Bi4Pt2Se (I4/mmm) was studied in ML-DFT-r2SCAN, where its interband ε_2 at 3 eV equals 14.7. CaZn8 (I4/mmm) was studied in ML-DFT-r2SCAN, where its interband ε_2 at 3 eV equals 8.2. Within ML-DFT-r2SCAN, CaNi6Sb4 (R-3m) is found to have an interband ε_2 at 3 eV of 10.3. Cu2Se3Te (Pm) was studied in ML-DFT-r2SCAN, where its interband ε_2 at 3 eV equals 9.2. Ba2GeIn3 (Cm) was studied in ML-DFT-r2SCAN, where its interband ε_2 at 3 eV equals 15.9. Within ML-DFT-r2SCAN, BaGe2Mg2Sn2 (R-3m) is found to have an interband ε_2 at 3 eV of 21.4. Within ML-DFT-r2SCAN, B12U (Fm-3m) is found to have an interband ε_2 at 3 eV of 13.0. Au2TaZn (P4/mmm) was studied in ML-DFT-r2SCAN, where its interband ε_2 at 3 eV equals 13.3. Within ML-DFT-r2SCAN, Au2Hf3In3 (P-62m) is found to have an interband ε_2 at 3 eV of 14.9. Within ML-DFT-r2SCAN, AgMg2Sc3 (P-3m1) is found to have an interband ε_2 at 3 eV of 7.9. Within ML-DFT-r2SCAN, TaNiAu2 (P4/mmm) is found to have an interband ε_2 at 3 eV of 12.6. Within ML-DFT-r2SCAN, Ru4Y5Zn4 (I4/m) is found to have an interband ε_2 at 3 eV of 14.5. Within ML-DFT-r2SCAN, Nb6Ta3Ti (P2_1/m) is found to have an interband ε_2 at 3 eV of 17.5. Within ML-DFT-r2SCAN, Ga2Si4Y3 (C2/m) is found to have an interband ε_2 at 3 eV of 14.0. Within ML-DFT-r2SCAN, Ag2Hf13Pd5 (P4/mmm) is found to have an interband ε_2 at 3 eV of 14.5. Within ML-DFT-r2SCAN, Ag4CaSc6 (P6_3/mcm) is found to have an interband ε_2 at 3 eV of 8.0. Within ML-DFT-r2SCAN, FeMo14Ta (Cmmm) is found to have an interband ε_2 at 3 eV of 24.1. Ca2InNi2 (P4/mbm) was studied in ML-DFT-r2SCAN, where its interband ε_2 at 3 eV equals 8.0. Within ML-DFT-r2SCAN, Ag4Sr6Ta3ZnZr4 (Pmmm) is found to have an interband ε_2 at 3 eV of 8.6. Within ML-DFT-r2SCAN, ScCo2RuB (P4/mmm) is found to have an interband ε_2 at 3 eV of 19.3. Ga2La3Mg3Pt (P-62m) was studied in ML-DFT-r2SCAN, where its interband ε_2 at 3 eV equals 8.4. Within ML-r2SCAN+rVV10, Y3GaTe2 (Immm) is found to have an interband ε_2 at 3 eV of 7.79. GaMg6Pt (R-3m) was studied in ML-DFT-r2SCAN, where its interband ε_2 at 3 eV equals 9.1. TiV2W (Fm-3m) was studied in ML-DFT-r2SCAN, where its interband ε_2 at 3 eV equals 20.5.